Output of a DFT surrogate.

- Nd4PdO7 (C2/m, no. 12), (20-1) surface, from the bulk band edges: ML-HSE (remark: 4f levels left out) valence band maximum below the vacuum level 5.67 eV
- Ca6PN2I3 (C2/m, no. 12), (11-1) surface, from the bulk band edges: ML-HSE valence band maximum below the vacuum level 4.64 eV
- ScB2O4 (C2/c, no. 15), (010) surface, from the bulk band edges: ML-HSE valence band maximum below the vacuum level 5.23 eV
- Rb2CaUS4 (P2/m, no. 10), (111) surface, from the bulk band edges: ML-HSE valence band maximum below the vacuum level 4.37 eV